Estimates, from a fitted model

Each compound, then its ML-estimated band gap [eV]
Na0.625K0.625Bi7.25Hg3.5S15 | 1.36
Mn0.33Mg0.67SiN2 | 4.24
Ni0.06Tl2Cu0.94O4 (nickel thallium copper oxide) (I41/amd) | 1.53
CsTi1.64W0.36O6 (cesium titanium tungsten oxide) | 3.11
Cs0.5Li0.5SbS2 | 2.11
Cu0.55Ag0.4In0.3Cr0.7Te2 | 0.23
GeSe0.75S0.25 (Pnma) | 1.28
MgCd7Te5S3 | 1.75
CdBrCl | 5.03
Na2Cd0.95Zn0.05Ge2S6 | 2.82
MgSeO4 | 5.28
Nd3AgSnS7 (neodymium silver tin sulfide) | 2.28
SrGa2GeS6 (R3) | 3.22
Se1.4GeS0.6 | 2.32
Co0.7Ni0.3TiO3 (cobalt nickel titanium oxide) | 2.20
Cu2CdGeS2.03Se1.97 | 1.70
KCdFeI5 (potassium cadmium iron iodide) | 2.75
SrLaAgO3 (strontium lanthanum silver oxide) | 3.37
VZn2YO6 (vanadium zinc yttrium oxide) | 2.94
Cd0.06Zn0.94Te (cadmium zinc telluride) | 2.22
CaGa0.8Al0.2O2 (Pna21) | 4.47
Na2PdN2 (sodium palladium nitride) | 1.09
CdS0.9Te0.1 | 2.13
S3Pb2N4O4 | 3.37
Nd4Br6O3 | 4.75
Y10S14O (I41/acd) | 2.80
LiTa2.7As0.3Bi4O12 | 3.51
KAg2S3 (potassium silver sulfide) | 1.55
Si0.85Ge0.15O2 | 7.46
RbTb9(Zn2S9)2 | 2.59
Al(CrS2)3 | 1.27
Ca5Nb2SiH2O13 | 4.50